Machine-learning estimates for materials that may not exist.

Calculations on Mg at the Al position in Al2TeSe2 (space group No. 9) with an ML model of the study of a defect (r²SCAN+rVV10, against HSE06's band edges, with one trapped carrier's self-interaction removed) (remark: further charges may be stable) yield a defect formation enthalpy at mid-gap E_F under the growth conditions most favourable to the defect of 0.4 eV.

Calculations on Ga on As's site in SiAs2 (space group Pbam) (in the growth that favours it most) with ML-r²SCAN+rVV10 with HSE06 band edges (remark: further charges may be stable) yield an E_form (E_F at midgap) of 1.2 eV.

Calculations on an interstitial H atom in ordered In0.75Ga0.25Sb (space group No. 121) with an ML model of the study of a defect (r²SCAN+rVV10, against HSE06's band edges) (remark: further charges may be stable) yield a defect formation enthalpy at mid-gap E_F under the growth conditions most favourable to the defect of 1.8 eV.

With an ML model of the study of a defect (r²SCAN, against HSE06's band edges), we obtain for Ag at the Mg position in MgSnO3 (space group No. 148) (remark: further charges may be stable) a defect formation enthalpy at mid-gap E_F under the growth conditions most favourable to the defect of 1.9 eV.

Calculations on F at the Te position in PbTe (space group No. 139) (under the most favorable growth conditions for the defect) with ML-r²SCAN with HSE06 band edges (remark: further charges may be stable) yield an E_form (E_F at midgap) of 0.7 eV.

Calculations on Zr on Sn's site in MgIn2SnAs4 (space group I-42m) (in the growth that favours it most) with ML-r²SCAN+rVV10 with HSE06 band edges (remark: further charges may be stable) yield an E_form (E_F at midgap) of 1.5 eV.

With ML-r²SCAN with HSE06 band edges, we obtain for an O monovacancy in Sr3SiO5 (space group No. 140) (under the most favorable growth conditions for the defect) (remark: further charges may be stable) an E_form (E_F at midgap) of -0.1 eV.

Calculations on S at the F position in Ge3F8 (space group No. 14) (under the most favorable growth conditions for the defect) with ML-r²SCAN+rVV10 with HSE06 band edges (remark: further charges may be stable) yield an E_form (E_F at midgap) of 1.6 eV.

With an ML model of the study of a defect (r²SCAN, against HSE06's band edges), we obtain for an interstitial Ga atom in Be2Si2SbP3 (space group No. 5) (remark: further charges may be stable) a defect formation enthalpy at mid-gap E_F under the growth conditions most favourable to the defect of 3.4 eV.

With an ML model of the study of a defect (r²SCAN, against HSE06's band edges), we obtain for interstitial N in BaF2 (space group Fm-3m) (remark: further charges may be stable) a defect formation enthalpy at mid-gap E_F under the growth conditions most favourable to the defect of 5.3 eV.

Calculations on a K monovacancy in ordered K1.5Li1.5As (space group No. 166) (under the most favorable growth conditions for the defect) with ML-r²SCAN+rVV10 with HSE06 band edges (remark: further charges may be stable) yield an E_form (E_F at midgap) of 0.5 eV.

With an ML model of the study of a defect (r²SCAN, against HSE06's band edges, with one trapped carrier's self-interaction removed), we obtain for N on S's site in BeS (space group F-43m) (remark: further charges may be stable) a defect formation enthalpy at mid-gap E_F under the growth conditions most favourable to the defect of 1.1 eV.

With ML-r²SCAN with HSE06 band edges, we obtain for an interstitial H atom in ZnPt2S4 (space group No. 10) (under the most favorable growth conditions for the defect) (remark: further charges may be stable) an E_form (E_F at midgap) of 1.0 eV.

With ML-r²SCAN with HSE06 band edges, we obtain for Zn vacancy in ZnAs (space group Pbca) (in the growth that favours it most) (remark: further charges may be stable) an E_form (E_F at midgap) of 0.4 eV.

With ML-r²SCAN with HSE06 band edges, we obtain for antisite Cd on the Se sublattice in Bi2CdSe2S2 (space group No. 166) (under the most favorable growth conditions for the defect) (remark: further charges may be stable) an E_form (E_F at midgap) of 0.9 eV.

Calculations on antisite Ge on the Sn sublattice in ordered Sn0.125Ge0.875Te (space group No. 160) (under the most favorable growth conditions for the defect) with ML-r²SCAN+rVV10 with HSE06 band edges (remark: further charges may be stable) yield an E_form (E_F at midgap) of -0.1 eV.

Calculations on Mn at the Sb position in Ag3SbS4 (space group No. 31) with an ML model of the study of a defect (r²SCAN, against HSE06's band edges) (remark: further charges may be stable) yield a defect formation enthalpy at mid-gap E_F under the growth conditions most favourable to the defect of 0.9 eV.

Calculations on P at the Se position in BaSe2 (space group No. 15) (under the most favorable growth conditions for the defect) with ML-r²SCAN+rVV10 with HSE06 band edges (remark: further charges may be stable) yield an E_form (E_F at midgap) of 2.3 eV.

Calculations on Al at the Zn position in Zn3Te2S (space group No. 156) with an ML model of the study of a defect (r²SCAN+rVV10, against HSE06's band edges) (remark: further charges may be stable) yield a defect formation enthalpy at mid-gap E_F under the growth conditions most favourable to the defect of 0.2 eV.

With an ML model of the study of a defect (r²SCAN, against HSE06's band edges), we obtain for an interstitial H atom in AgBC4N4 (space group No. 215) (remark: further charges may be stable) a defect formation enthalpy at mid-gap E_F under the growth conditions most favourable to the defect of 1.9 eV.

Calculations on an interstitial F atom in TiS3 (space group No. 11) (under the most favorable growth conditions for the defect) with ML-r²SCAN+rVV10 with HSE06 band edges (remark: further charges may be stable) yield an E_form (E_F at midgap) of 1.9 eV.

With ML-r²SCAN with HSE06 band edges, we obtain for As at the O position in Y2O2S (space group No. 164) (under the most favorable growth conditions for the defect) (remark: further charges may be stable) an E_form (E_F at midgap) of 3.4 eV.

With an ML model of the study of a defect (r²SCAN+rVV10, against HSE06's band edges, with one trapped carrier's self-interaction removed), we obtain for an interstitial Cu atom in PdSiSe3 (space group No. 12) (remark: further charges may be stable) a defect formation enthalpy at mid-gap E_F under the growth conditions most favourable to the defect of 0.6 eV.

Calculations on an interstitial H atom in Ag2ZnSiTe4 (space group No. 82) with an ML model of the study of a defect (r²SCAN, against HSE06's band edges) (remark: further charges may be stable) yield a defect formation enthalpy at mid-gap E_F under the growth conditions most favourable to the defect of 1.6 eV.

Calculations on Ru at the Te position in ScSiTe3 (space group No. 162) (under the most favorable growth conditions for the defect) with ML-r²SCAN+rVV10 with HSE06 band edges (remark: further charges may be stable) yield an E_form (E_F at midgap) of 3.6 eV.

Calculations on K at the Sr position in SrO (space group No. 57) with an ML model of the study of a defect (r²SCAN+rVV10, against HSE06's band edges, with one trapped carrier's self-interaction removed) (remark: further charges may be stable) yield a defect formation enthalpy at mid-gap E_F under the growth conditions most favourable to the defect of -0.6 eV.

With ML-r²SCAN with HSE06 band edges, we obtain for interstitial Si in Ac12SiO20 (space group I23) (in the growth that favours it most) (remark: further charges may be stable) an E_form (E_F at midgap) of 0.0 eV.

With ML-r²SCAN+rVV10 with HSE06 band edges, we obtain for Y at the Ba position in BaTe (space group No. 225) (under the most favorable growth conditions for the defect) (remark: further charges may be stable) an E_form (E_F at midgap) of -0.6 eV.

With an ML model of the study of a defect (r²SCAN, against HSE06's band edges), we obtain for Ta at the W position in cation-ordered wurtzite Zn3WN4 (remark: further charges may be stable) a defect formation enthalpy at mid-gap E_F under the growth conditions most favourable to the defect of 0.8 eV.

Calculations on La at the Sr position in SrCuAs (space group No. 194) (under the most favorable growth conditions for the defect) with ML-r²SCAN with HSE06 band edges (remark: further charges may be stable) yield an E_form (E_F at midgap) of 0.8 eV.

Calculations on C on S's site in AgZn3GaS5 (space group P1) (in the growth that favours it most) with ML-r²SCAN with HSE06 band edges (remark: further charges may be stable) yield an E_form (E_F at midgap) of 4.1 eV.

With ML-r²SCAN+rVV10 with HSE06 band edges, we obtain for P at the S position in ordered GeSe0.75S0.25 (space group No. 2) (under the most favorable growth conditions for the defect) (remark: further charges may be stable) an E_form (E_F at midgap) of 0.5 eV.